To the reader: each result here is what a machine-learned model estimates the named functional would give, not a calculation or measurement. Some random noise has been added.

With the ML-HSE06 functional, the pair stabilization energy (energy saved by combining two neutral defects into a neutral complex) for Ga2O3 (C2/m) containing interstitial N and a single N interstitial as nearest neighbours works out to 3.7 eV.
We report the ML-HSE06 binding energy (energy released when two neutral defects form a neutral pair) for the nearest-neighbour pair of Ti at an interstitial site and Zn on the Ti sublattice in TiO2 (I41/amd) as about 4.53 eV.
What does ML-HSE06 give for the binding energy (drop in energy from two distant neutral defects to one neutral pair) of one Ba atom in place of a host Al atom with the H_i defect as its nearest neighbour in AlAs (F-43m)? 2.5 eV.
Turning to the nearest-neighbour configuration of the Be_Mg substitutional defect and Al at an interstitial site in MgO (Fm-3m) (remark: all defects neutral), the ML-HSE06 defect-pair binding energy amounts to 4.1 eV.
According to ML-HSE06, the pair dissociation energy (energy needed to split the neutral pair into isolated neutral defects) for substitutional Cr on the N site adjacent to a single Cr atom replacing N in orthorhombic Si2N2O equals 1.5 eV.
ML-HSE06 predicts the neutral complex binding energy for an interstitial Na atom immediately neighbouring one N atom in place of a host C atom in C to be about 3.2 eV.
Entry for an interstitial Mo atom immediately neighbouring an interstitial Pt atom in zinc-blende GaAs: ML-HSE06 neutral complex binding energy = 1.11 eV.
We consider the La_Ca substitutional defect paired with a vacancy left by a missing Ca atom at nearest-neighbour distance in fluorite CaF2, for which the ML-HSE06 neutral-state binding energy is about 6.4 eV.
With ML-HSE06, the pair dissociation energy (energy needed to split the neutral pair into isolated neutral defects) for Sn substituting for Ga in the first coordination shell of an extra Zn atom between lattice sites in GaSb is 0.44 eV.
We consider an extra Co atom on the monolayer next to an adsorbed Ta atom in monolayer WSe2, for which the ML-HSE06 defect binding energy (pair and separate parts all uncharged, positive means bound) is about 2.59 eV.
ML-HSE06 puts the pair binding energy for a pair of adjacent defects in SnO2 (P42/mnm) comprising one Ge atom in place of a host Sn atom and the W_i defect (remark: all defects neutral) at 1.6 eV.
This section concerns the nearest-neighbour configuration of the Al_i defect and the Pd interstitial in bixbyite Y2O3, whose pair binding strength (energy by which the neutral pair lies below its separate neutral constituents) in ML-HSE06 is 2.11 eV.
